ML-r2SCAN gives Cs$_{2}$Se$_{2}$Sb in Pnma, orthorhombic an ε$_{∞}$ (r2SCAN) of 4.91. ML-r2SCAN+rVV10 predicts that U$_{2}$SbTe in R$\bar{3}$m, rhombohedral has a compression modulus of 61 GPa. ML-r2SCAN+rVV10 predicts that cubic BaO(100)/tetragonal LaCuOS(102), coincidence cell 2 (remark: this method failed a lab check) has an interfacial work of separation of 0.85 J/m2. ML-r2SCAN+rVV10 predicts that C$_{2}$H$_{10}$Li$_{2}$Cl$_{2}$O$_{8}$S$_{2}$ in C2/c, monoclinic has a hole effective mass m$_{p}$* of 12.2 m0. ML-r2SCAN gives In2TeOBr2 in P21 a shear modulus of elasticity of 9.0 GPa. ML-r2SCAN+U predicts that perovskite TiGdO$_{3}$ (for T = 300 K) has a lattice thermal conductivity κ$_{l}$ in the absence of isotopic disorder of 6.0 W m⁻¹ K⁻¹. ML-r2SCAN+rVV10 gives BL CrHI (remark: this method failed a lab check) a work of adhesion of 0.248 J/m2. ML-r2SCAN gives Mn$_{6}$CrP$_{4}$ in P$\bar{6}$m2, hexagonal a room-temperature resistivity of 94 μΩ cm. ML-r2SCAN with HSE06's shift gives melt-quenched amorphous niobium-arsenic-selenium (10 at.% Nb, 15 at.% As and 75 at.% Se) (remark: a learned potential made the glass; this method failed a lab check) an estimated Tauc gap of 1.40 eV. ML-r2SCAN+rVV10 with HSE06 band edges gives NaCl-type LiI(110) with a cubic BaSnO$_{3}$(110) overlayer a VBO (BaSnO$_{3}$ relative to LiI) of -1.59 eV. ML-r2SCAN+rVV10 gives Fm-3m ScAs(100) on Fm-3m MgO(100), fit 2 (remark: this method failed a lab check) an interfacial work of separation of 0.56 J/m2. ML-r2SCAN gives the (210) surface of ZrPdAs in Pnma a NH$_{3}$ adsorption energy using the regularized-restored SCAN (r²SCAN) functional of -1.23 eV. ML-r2SCAN predicts that the Sn$_{5}$Ni$_{6}$Fe$_{9}$ (311) surface in Cmme, orthorhombic has a γ$_{surf}$ of 1.48 J/m2. ML-HSE06 gives CuSb$_{31}$O$_{48}$ in P1, triclinic an estimated electronic band gap of 1.88 eV. ML-HSE06 predicts that PrBa$_{2}$SbO$_{6}$ in Fm$\bar{3}$m, cubic has a clamped-ion dielectric permittivity ε(∞) of 3.83. ML-r2SCAN gives Fe and Mo on each other's sites in Fe13Mo3 in Pm-3m (charge: 0) a formation energy of a pair of neighbouring anti-site defects of -0.19 eV.